Surrogate-model predictions for known or invented materials (not calculations).

At the ML-r²SCAN level, the (211) surface of Cs3PdH7 (P4/mbm) shows a surface energy of 0.2 J/m^2.

At the ML-r²SCAN level, the a-SiO2/strontium oxide/a-HfO2 heterostructure with an interlayer cation sheet density of 3.6×10¹⁴ cm⁻² (remark: a learned potential made the glass; this method failed a lab check; the HfO2 is largely crystalline) shows a V_th shift of -1.15 V.

At the ML-HSE06+SOC level, the AlP–Ge heterointerface, pseudomorphic on InP(001) (remark: this method failed a lab check) shows a valence band offset E_v(AlP) − E_v(Ge) of -1.3 eV.

According to ML-r²SCAN+rVV10 with HSE06 band edges, cubic Xe(100) with a bcc Mo(110) overlayer (remark: this method failed a lab check) has a barrier height Φ_Bn of 2.8 eV.

According to ML-r²SCAN, Ba in Cu at 700 K has a free energy change per solute atom on segregation from the bulk to grain boundaries of -2.3 eV.

At the ML-rev-vdW-DF2 level, Li2MgS4Th (I-42m) shows an estimated band gap E_g of 2.1 eV.

According to ML-r²SCAN+D3, amorphous As40Ge10Sb32Te18 (remark: a learned potential made the glass) has an energy of formation (E_form) of 0.1 eV per atom.

At the ML-r²SCAN+rVV10 with HSE06 band edges level, orthorhombic BaI2(001) grown on cubic La2Hf2O7(110) shows a valence band offset E_v(BaI2) − E_v(La2Hf2O7) of 1.3 eV.

At the ML-r²SCAN level, Ir alloyed with Zr (T = 450 K) shows a free energy change per solute atom on segregation from the bulk to grain boundaries of -0.8 eV.

At the ML-r²SCAN+rVV10 with HSE06 band edges level, lorándite TlAsS2(001) grown on cubic Si(111), fit 2 shows a valence band offset E_v(TlAsS2) − E_v(Si) of -0.6 eV.

According to ML-r²SCAN, amorphous Ge43Hf32Ta25 oxide (remark: a learned potential made the glass) has an ε_s of 12.

At the ML-HSE level, Ca on Y's site in CaYAgSe3 (Cmcm) (remark: further charges may be stable) shows a (-/0) defect level above the top of the valence band of 0.0 eV.

At the ML-r²SCAN with HSE06 band edges level, Li on Ca's site in Ca3Zn3Te2O12 (Ia-3d) (remark: further charges may be stable) shows a (-/0) defect level above the top of the valence band of 1.3 eV.

According to ML-r²SCAN with HSE06's shift, amorphous Au68Ti17Si15 oxide (remark: a learned potential made the glass; this method failed a lab check) has an estimated band gap energy by the Tauc method of 3.4 eV.

According to ML-r²SCAN, Co4Sb3SnTi4 (P-43m) has a formation energy from the elements of -0.5 eV per atom.

At the ML-r²SCAN level, Al2GeTi (P42/mmc) shows a bulk elastic modulus of 114 GPa.